Q: What does ML-r2SCAN with HSE06 band edges give for interstitial O in InNbO4 [C2/m] (remark: further charges may be stable)?
A: The charge-state transition level (0/+1) referenced to the VBM is 1.7 eV.

Q: What does ML-r²SCAN give for the Y3Sr/a-ZrO2 interface (remark: a learned potential made the glass)?
A: The work of adhesion Wad for rigid separation is 4.2 J/m2.

Task: estimate the ML-r2SCAN+rVV10 result for a titanium disilicide (010) (Fddd)/zirconium nitride (100) stack (remark: this method failed a lab check).
Answer: W_sep 2.0 J/m2

Q: What does ML-r²SCAN give for GaLa4Te [Pnma, no. 62]?
A: The room-temperature resistivity is 213 μΩ·cm.

Q: What does ML-r2SCAN+rVV10 give for Pb(001) on Na2O(111) (antifluorite structure) (remark: this method failed a lab check)?
A: The W_sep is 0.4 J/m2.

Task: estimate the ML-HSE result for AlIn4As5 [I-4m2].
Answer: predicted band gap 0.8 eV

Q: What does ML-HSE06+SOC give for an aluminum arsenide/GaAs0.5625P0.375Sb0.0625 heterostructure on a (110) GaP0.4375Sb0.5625 substrate (remark: this method failed a lab check)?
A: The VBM of AlAs relative to GaAs0.5625P0.375Sb0.0625 is -0.6 eV.

Q: What does ML-r2SCAN+rVV10 with HSE06 band edges give for I4/mmm Pt2Si(101) on Fm-3m LiBr(100) (remark: this method failed a lab check)?
A: The n-type Schottky barrier is 3.4 eV.